Surrogate-model predictions

surrogate r2SCAN+rVV10 run on cubic TbTe(100) on top of cubic K3OI(110) (remark: this method failed a lab check: work of separation) finished: work of separation = 0.3 J/m²
surrogate r2SCAN+rVV10 run on cubic BaNbO3(100) on top of orthorhombic SrZrO3(010) (remark: this method failed a lab check: work of separation) finished: work of separation = 2.9 J/m²
surrogate r2SCAN+rVV10 run on Fm-3m LaSb(100) on Fm-3m Cs2ZrCl6(100) (remark: this method failed a lab check: work of separation) finished: work of separation = 0.2 J/m²
surrogate r2SCAN+rVV10 run on cubic TmTl(110) on top of orthorhombic SiSe2(110) (remark: this method failed a lab check: work of separation) finished: work of separation = 1 J/m²